Predictions of a model fitted to DFT for real and hypothetical materials (not first-principles results):

1. KTa0.25Nb0.75O3–La0.5Bi0.5ScO3 heterointerface, (001) orientation, at the in-plane lattice constant of GdScO3: an ML model of a dielectric-dependent hybrid + spin-orbit coupling (remark: this method failed a lab check) CBO (second layer relative to the first layer) 1.62 eV
2. AgNbO3–Ba0.5Pb0.5TiO3 heterointerface, (001) orientation, at the in-plane lattice constant of KNbO3: an ML model of a dielectric-dependent hybrid + spin-orbit coupling (remark: this method failed a lab check) CBO (second layer relative to the first layer) 0.39 eV